Machine-learning estimates, not calculations

We ran ML-predicted r²SCAN+rVV10 on the Ca(100) (Fm-3m)/NbSi2(10-10) (P6_222) interface and found that its interfacial work of separation is 2.2 J/m². We ran ML-predicted r²SCAN+rVV10 on the FeAl3Si2(001) (Pbcn)/TiAl(001) (P4/mmm) interface and found that its interfacial work of separation is 4.1 J/m².